# Approximate values from a learned model for real and hypothetical materials

| Compound | Space group | Case | Theory | Remark | Formation energy at the VBM for charge state -1 [eV] |
|---|---|---|---|---|---|
| Zn3Sb2P4 | P2 | Sb vacancy, in the growth that favours it most | ML-r2SCAN with HSE06 band edges | further charges may be stable | 2.5 |
| BaO₃Si | C2/c | Siᵢ, in the growth that favours it most | ML-r2SCAN with HSE06 band edges | further charges may be stable | 9.5 |
| AlBaGaTe₄ | P4/nbm | Mn_Ga, in the growth that favours it most | ML-r2SCAN+rVV10 with HSE06 band edges | further charges may be stable | 1.3 |
| AgS₂Sb | C2/c | Te_Sb, in the growth that favours it most | ML-r2SCAN with HSE06 band edges | further charges may be stable | 2.0 |
| AlSbTeZn | R3m | Sb_Te, in the growth that favours it most | ML-r2SCAN+rVV10 with HSE06 band edges | further charges may be stable | 0.8 |
| Ba2GaSbO6 | I4/m | Sb vacancy, in the growth that favours it most | ML-r2SCAN with HSE06 band edges | further charges may be stable | 8.4 |
| B₂O₄Sr | Pbcn | Cl_O, in the growth that favours it most | ML-r2SCAN with HSE06 band edges | further charges may be stable | 8.3 |
| PSScSe₃ | P1̄ | Br_Se, in the growth that favours it most | ML-r2SCAN+rVV10 with HSE06 band edges | further charges may be stable | 2.6 |
| BS₂ | P2₁/c | Se_S, in the growth that favours it most | ML-r2SCAN+rVV10 with HSE06 band edges | further charges may be stable | 3.5 |
| Cu₂FeGeS₄ | I4̄ | Va_Cu, in the growth that favours it most | ML-r2SCAN with HSE06 band edges | further charges may be stable | 1.0 |
| sulvanite-type Cu₃Se₄V | - | Nd_V, in the growth that favours it most | ML-r2SCAN with HSE06 band edges | further charges may be stable | 3.6 |
| zircon-type O₄PTb | - | N_O, in the growth that favours it most | ML-r2SCAN with HSE06 band edges | further charges may be stable | 5.0 |
| BaF₆Pb | R3̄ | Hᵢ, in the growth that favours it most | ML-r2SCAN with HSE06 band edges | further charges may be stable | 6.0 |
| Ag2MgGeS4 | I-4 | Tb on Ge's site, in the growth that favours it most | ML-r2SCAN with HSE06 band edges | further charges may be stable | 2.8 |
| chalcopyrite As₂GeMg | - | Gd_Mg, in the growth that favours it most | ML-r2SCAN with HSE06 band edges | further charges may be stable | 4.1 |
| Mn₂O₁₀Pb₃Sr₃ | P2 | As_Mn, in the growth that favours it most | ML-r2SCAN with HSE06 band edges | further charges may be stable | 3.0 |
| ErBO3 | R-3c | interstitial O, in the growth that favours it most | ML-r2SCAN with HSE06 band edges | further charges may be stable | 5.5 |
| Ga3AlN4 | Pm | Fe on Ga's site, in the growth that favours it most | ML-r2SCAN with HSE06 band edges | further charges may be stable | 4.6 |
| δ-O₃SiSr | - | Hᵢ, in the growth that favours it most | ML-r2SCAN with HSE06 band edges | further charges may be stable | 6.4 |
| AgKS₄ | P2₁2₁2₁ | I_S, in the growth that favours it most | ML-r2SCAN+rVV10 with HSE06 band edges | further charges may be stable | 3.0 |
| AsBBa₃O₃ | P6₃/mmc | F_O, in the growth that favours it most | ML-r2SCAN with HSE06 band edges | further charges may be stable | 4.0 |
| F₄Sn | I4₁/a | Fᵢ, in the growth that favours it most | ML-r2SCAN+rVV10 with HSE06 band edges | further charges may be stable | 5.6 |
| AsCd₂Cl₂ | P2₁/c | Se_Cl, in the growth that favours it most | ML-r2SCAN+rVV10 with HSE06 band edges | further charges may be stable | 1.1 |